Machine-learning estimates, not calculations

Si₂N₂O (Cmc2₁, No. 36), vanadium interstitial migration, orthorhombic, charge state +3 by ML-estimated r2SCAN → migration barrier 0.93 eV
In0.5Ga0.5As, with In and Ga in alternate (001) planes (the real alloy is mostly random), Mo_int in charge state +4 by ML-predicted HSE06 → migration barrier 1.41 eV
Hf0.5Zr0.5O2 in hafnia's polar orthorhombic form, with Hf and Zr in alternate (001) planes, Li_i defect with an interstitial F atom as its nearest neighbour by ML-estimated HSE06 (remark: shallow levels aren't counted) → transition level for +1/0 relative to the VBM 1.01 eV
β-Si3N4, Mg on Si's site next to Sc on Si's site by estimated HSE06 → binding energy associated with Mg_Si(-2) + Sc_Si(-1) → Mg_Si–Sc_Si(-3) -1.31 eV
In2O3 (Ia-3), Mn on the In site paired with a In vacancy with charge -4, bixbyite by ML-r2SCAN → migration barrier 1.9 eV
diamond cubic Si (Fd-3m), extra, interstitial manganese atom beside substitutional carbon on the silicon sublattice by estimated HSE06 → energy gain upon C_Si(0) + Mn_i(+2) → C_Si–Mn_i(+2) -0.09 eV
Al2O3, Mn substituting Al and migrating via a Al vacancy carrying total charge -3, θ-phase by surrogate r2SCAN → rate-limiting migration barrier 2.65 eV
LiTaO3, diffusing Sn interstitials [0], rhombohedral by ML-predicted r2SCAN → diffusion barrier 0.87 eV
β-Ga2O3, Hf on Ga's site next to interstitial Na by ML-estimated HSE06 → binding energy with the Fermi level at the host's own trapped hole's level -0.34 eV
4H-SiC (P63mc), Ag on C's site next to Sc on Si's site by surrogate HSE06 (remark: shallow levels aren't counted) → transition level above valence band (-1/-2) 1.99 eV
zinc-blende SiGe (F-43m), nearest-neighbour configuration of P on the Ge sublattice and the Sc-on-Ge substitution, an ordered alloy by ML-estimated HSE06 → binding energy for all-neutral constituents 1.56 eV
rutile TiO2, Al occupying one Ti site adjacent to S occupying one O site by estimated HSE06 → binding energy with pair and constituents neutral 1.06 eV
zinc-blende AlAs (F-43m), Ca_Al substitution paired with an extra, interstitial As atom by ML-HSE06 → complex binding energy with E_F at the valence band's top 1.23 eV
baddeleyite-type HfO2, Ca_Hf substitutional defect as a nearest neighbour of one Ca atom in place of a host Hf atom by ML-HSE06 → defect-pair binding energy for Ca_Hf(-1) + Ca_Hf(0) → Ca_Hf–Ca_Hf(-1) 1.07 eV
wurtzite GaN, tungsten atom occupying a gallium site beside phosphorus on the nitrogen site by ML-predicted HSE06 (remark: shallow levels aren't counted) → position of the +2/+1 level above the VBM 1.8 eV
rutile GeO2 (P42/mnm), C on the O sublattice and one P atom in place of a host O atom on neighbouring sites by estimated HSE06 (remark: shallow levels aren't counted) → thermodynamic +5/+3 level above the valence band 1.05 eV
zircon, ZrSiO4, complex of an interstitial N atom and Be substituting for Si at nearest-neighbour separation by ML-predicted HSE06 → binding energy in the neutral charge state 4.71 eV
ceria (CeO2) (Fm-3m), Cu at an interstitial site directly beside one Mn atom in an interstitial position by ML-HSE06 → binding energy for E_F pinned at mid-gap 0.14 eV
MgO (Fm-3m), H_i-Mn_i complex by ML-HSE06 → neutral-state association energy 2.12 eV
α-quartz SiO2, Sn_Si substitutional defect immediately neighbouring the Li_Si substitutional defect by ML-predicted HSE06 (remark: shallow levels aren't counted) → transition level above valence band (0/-1) 2.03 eV
GaAs (F-43m), migration of interstitial Fe, zinc-blende, charge 0 by ML-estimated r2SCAN → kinetic barrier to long-range diffusion 0.49 eV
tetragonal SrTiO3, Al_Ti-Re_Sr complex by ML-predicted HSE06 (remark: shallow levels aren't counted) → charge transition level (+2/+1) below the conduction band minimum 1.54 eV
InGaZnO4 (P2/m), nearest-neighbor pair of substitutional P on the O sublattice and Li in place of one Zn atom, an ordered alloy by estimated HSE06 → binding energy with the Fermi level at mid-gap 2.02 eV
wurtzite AlN (P63mc), C atom occupying a N site paired with Fe in place of one Al atom by ML-predicted HSE06 → pair binding energy for a Fermi level at the conduction band's bottom -0.71 eV